1. monolayer SnO on Re(0001): ML-r2SCAN+rVV10 unrelaxed work of adhesion 1.65 J/m2
2. Zn(10-10)/1L-MoTe<sub>2</sub> contact: ML-r2SCAN+rVV10 unrelaxed work of adhesion 0.43 J/m2
3. Mo(110)/1L-SnS<sub>2</sub> contact: ML-r2SCAN+rVV10 unrelaxed work of adhesion 7.72 J/m2
4. Mg(10-10)/1L-PtS<sub>2</sub> contact: ML-r2SCAN+rVV10 unrelaxed work of adhesion 1.71 J/m2
5. Al(111)/1L-WSSe (S side down) contact: ML-r2SCAN+rVV10 unrelaxed work of adhesion 0.39 J/m2
6. NiSi<sub>2</sub>(110)/1L-GaTe contact: ML-r2SCAN+rVV10 unrelaxed work of adhesion 0.34 J/m2
7. Zn(10-10)/1L-BiOCl contact: ML-r2SCAN+rVV10 unrelaxed work of adhesion 0.27 J/m2
8. Pd(111)/1L-MoSe<sub>2</sub> contact: ML-r2SCAN+rVV10 unrelaxed work of adhesion 1.32 J/m2
9. HfSiS/1L-antimonene contact: ML-r2SCAN+rVV10 unrelaxed work of adhesion 0.28 J/m2
10. Ir(110)/1L-phosphorene contact: ML-r2SCAN+rVV10 unrelaxed work of adhesion 5.05 J/m2
11. Al(110)/1L-PtS<sub>2</sub> contact: ML-r2SCAN+rVV10 unrelaxed work of adhesion 1.01 J/m2
12. RuO<sub>2</sub>(110)/1L-BiOCl contact: ML-r2SCAN+rVV10 unrelaxed work of adhesion 0.43 J/m2
13. ZrC(100)/1L-HfS<sub>2</sub> contact: ML-r2SCAN+rVV10 unrelaxed work of adhesion 0.76 J/m2
14. monolayer PdSe2 on Td-WTe2: ML-r2SCAN+rVV10 unrelaxed work of adhesion 0.28 J/m2
15. monolayer α-In2Se3 (octahedral In down) on IrO2(110): ML-r2SCAN+rVV10 unrelaxed work of adhesion 0.96 J/m2
16. CoSi<sub>2</sub>(110)/1L-SnS<sub>2</sub> contact: ML-r2SCAN+rVV10 unrelaxed work of adhesion 4.08 J/m2
17. Rh(111)/1L-SnO contact: ML-r2SCAN+rVV10 unrelaxed work of adhesion 2.33 J/m2
18. ZrC(100)/1L-GeS contact: ML-r2SCAN+rVV10 unrelaxed work of adhesion 1.03 J/m2
19. AuIn<sub>2</sub>(111)/1L-ZrS<sub>3</sub> contact: ML-r2SCAN+rVV10 unrelaxed work of adhesion 0.45 J/m2
20. Au(100)/1L-SnS<sub>2</sub> contact: ML-r2SCAN+rVV10 unrelaxed work of adhesion 0.76 J/m2
21. monolayer PtTe2 on IrO2(110): ML-r2SCAN+rVV10 unrelaxed work of adhesion 1.19 J/m2
22. TiN(100)/1L-MoS<sub>2</sub> contact: ML-r2SCAN+rVV10 unrelaxed work of adhesion 0.78 J/m2
23. Mo(111)/1L-α-In<sub>2</sub>Se<sub>3</sub> (tetrahedral In down) contact: ML-r2SCAN+rVV10 unrelaxed work of adhesion 4.82 J/m2
24. Ru(11-20)/1L-PtS<sub>2</sub> contact: ML-r2SCAN+rVV10 unrelaxed work of adhesion 4.72 J/m2